## CaSe₇ in Fm-3m
ML-r²SCAN results
ρ(300 K): 47 micro-ohm cm

## MgW₃Ti₃N in C2/m
ML-r²SCAN results
ρ(300 K): 48 micro-ohm cm

## Y6Hf25W4C10N15 in P4/m
ML-r²SCAN results
ρ(300 K): 39 micro-ohm cm

## PtPb₃Bi in P4₂/mnm
ML-r²SCAN results
ρ(300 K): 62 micro-ohm cm

## AgZr₂S₄ in Fd-3m
ML-r²SCAN results
ρ(300 K): 99 micro-ohm cm

## CaPt₅Ga₂ in Immm
ML-r²SCAN results
ρ(300 K): 16 micro-ohm cm

## ZnCu₁₀AgAu₈ in P321
ML-r²SCAN results
ρ(300 K): 5 micro-ohm cm

## HfCo₂Ge₂ in P6₃/mcm
ML-GGA-PBEsol results
ρ(300 K): 32 micro-ohm cm

## Pr₂Ni₇P₄ in Pmn2₁
ML-GGA-PBEsol results
ρ(300 K): 107 micro-ohm cm

## LaIn₆SiNi₂P₃ in P2/m
ML-r²SCAN results
ρ(300 K): 46 micro-ohm cm

## GeBi₃ in R-3m
ML-r²SCAN results
ρ(300 K): 38 micro-ohm cm

## Cr2AlB2 in P4/mbm
ML-r²SCAN results
ρ(300 K): 30 micro-ohm cm

## NaV₂O₄ in Pmmn
ML-PBEsol + spin-orbit coupling results
ρ(300 K): 86 micro-ohm cm

## Y₆RhGe₄ in I4/mmm
ML-GGA-PBEsol results
ρ(300 K): 131 micro-ohm cm

## Mn₆Zn₃Hg₃N₅ in P-1
ML-r²SCAN results
ρ(300 K): 66 micro-ohm cm

## Zr₂Nb₃Fe₅Cu₂Si₄ in P1
ML-r²SCAN results
ρ(300 K): 112 micro-ohm cm